Machine-learning estimates, not calculations

Crystal & Space group & System & Functional & Remark & Result \\
\hline
4H-SiC & - & nearest-neighbor pair of a silicon interstitial and a Na_i interstitial & ML-predicted HSE06 & shallow levels aren't counted & transition level above valence band (0/-1) 2.39 eV \\
o-HfO2 & Pca21 & La on Hf's site next to Lu on Hf's site & ML-estimated HSE06 & shallow levels aren't counted & (+1/0) level measured from the valence band maximum 0.65 eV \\
wurtzite GaN & P63mc & complex of P substituting for Ga and a S atom occupying a N site & ML-predicted HSE06 & shallow levels aren't counted & transition level for +3/+1 relative to the VBM 1.91 eV \\
diamond cubic silicon & Fd-3m & pair made of interstitial vanadium and interstitial Ni & estimated HSE06 hybrid DFT & shallow levels aren't counted & donor level (+1/0) above Ev 0.89 eV \\
α-quartz SiO2 & P3221 & one Fe atom in an interstitial position next to the N_i defect & ML-estimated HSE06 & shallow levels aren't counted & 0/-1 charge-state transition energy above the VBM 6.03 eV \\
β-Si3N4 & P63/m & substitutional Ag on the Si sublattice paired with La in place of one Si atom & estimated HSE06 & shallow levels aren't counted & (-2/-3) level measured from the valence band maximum 2.86 eV \\
zinc-blende ZnS & - & Hf on the Zn sublattice and the Li-on-Zn substitution side by side & estimated HSE06 & shallow levels aren't counted & ε(0/-1) − E_V 2.99 eV \\
antiferrodistortive SrTiO3 & - & Li on Sr's site next to a vacancy of Sr & ML-HSE06 & shallow levels aren't counted & transition level above valence band (-1/-3) 0.76 eV \\